Rough figures, taken from calculations and perturbed at random

Diffusion of interstitial Ag in BN (boron nitride) [No. 194] (hexagonal, charge state 0, unpaired electrons: 1) was studied in approximate r²SCAN, where its barrier to migration along the (0 0 1) plane equals 0.36 eV. Within approximate HSE, diffusion of interstitial Ag in HfO2 (hafnium dioxide) [No. 29] (polar orthorhombic, charge state +1) is found to have a migration energy along [0 0 1] of 1.2 eV. Diffusion of interstitial K in SnO2 (tin(IV) oxide) [No. 136] (rutile, charge state +1) was studied in approximate r²SCAN, where its migration energy along [0 0 1] equals 0.04 eV. Diffusion of interstitial Ge in SnO (tin(II) oxide) [No. 129] (tetragonal, charge state 0) was studied in approximate HSE, where its barrier to migration along the (0 0 1) plane equals 0.8 eV. Diffusion of interstitial F in ZnSe (zinc monoselenide) [No. 216] (zinc-blende, charge state -1) was studied in approximate HSE, where its three-dimensional migration energy equals 1.08 eV. Within approximate r²SCAN, vacancy-mediated Se diffusion on the S sublattice in WS2 (tungsten(IV) sulfide) [No. 194] (bulk 2H, charge state 0) (remark: At the highest saddle the closed shell isn't the lowest electronic state; If the spin changes on the way, to 2 unpaired electrons, the barrier in r2SCAN could be as low as 3.18 eV; If the spin changes on the way, to 2 unpaired electrons, the barrier in HSE06 could be as low as 3.23 eV) is found to have a barrier to migration along the (0 0 1) plane of 2.91 eV. Within approximate HSE, diffusion of interstitial P in Si3N4 (trisilicon tetranitride) [No. 176] (β-phase, charge state -1) is found to have a migration energy along [0 0 1] of 0.99 eV. Within approximate HSE, diffusion of interstitial O in CaF2 (calcium difluoride) [No. 225] (fluorite-type, charge state -2) (remark: In r2SCAN a form with the displaced host atom further from the guest, or the host further rearranged, lies up to 0.1 eV below the lowest compact form) is found to have a three-dimensional migration energy of 1.32 eV.